However they are worded, all statements below give machine-learned estimates of the named method's results, not calculations or measurements. Some random noise has been added.

The estimated r2SCAN+rVV10 data give the relaxed separation energy per unit area for TiN(001) on MoSi2(001) with Al impurities at 7.3e14 cm⁻² between them (remark: this method has passed no lab check, and failed one on pairs that react) as about 1.8 J/m².
For a cluster of one S substituted next to a vacancy in Si-I after capturing a single Ni interstitial (remark: all defects neutral), we find the estimated hybrid DFT (HSE06) stepwise interstitial binding energy to be about 3.25 eV.
For the binding energy (positive if they attract) (between neutral defects) for a boron atom occupying a cadmium lattice site adjacent to interstitial nitrogen in zincblende CdTe, the estimated hybrid DFT (HSE06) value is 2.9 eV.
Within the estimated hybrid DFT (HSE06) approximation, the interstitial-to-cluster binding energy for an extra Ag atom between lattice sites added to the dopant-decorated vacancy Al3V in germanium (remark: all defects neutral) takes the value 3.0 eV.
Estimated interfacial segregation energy (energy at the preferred interface site, taking the semiconductor interior as zero) for the C-on-Si substitution at the boundary between Si(110) and a film of CoSi2 (remark: an idealized interface) (estimated DFT (r2SCAN)): 0.0 eV.
For a pair made of an As atom occupying a Si lattice site and an As atom occupying a Si lattice site in zinc-blende Si<sub>0.5</sub>Ge<sub>0.5</sub> (F-43m, #216, an ordered alloy), we find the estimated hybrid DFT (HSE06) complex binding energy (energy released on pairing) for neutral defects to be about 0.6 eV.
Applied to the NbNi3 (relaxed from COD 1522733)/Si(001) interface with B on the Si sublattice (remark: an idealized interface), estimated DFT (r2SCAN) gives the segregation energy (negative when the best interface site is more stable than a site inside the semiconductor) as -0.7 eV.
For the pairing energy for neutral pair from neutral constituents (energy released on pairing) of a defect pair of an interstitial Ta atom and S incorporated on the C sublattice in 4H-SiC, estimated hybrid DFT (HSE06) yields 0.89 eV.
